Surrogate-model predictions

Within estimated r2SCAN+rVV10, R-3m HgIn(11-20) on P6/mmm TiB2(10-12) is found to have a work of separation (WoS) of 2.24 J/m^2.